Estimates from a network trained on simulations (not simulated directly):

We ran ML-r2SCAN with HSE06 band edges on a N(S) center in CdSO4 (cadmium sulfate) in Cmcm, #63 (in the growth that favours it most) (remark: further charges may be stable) and found that its midgap formation energy is 5.18 eV.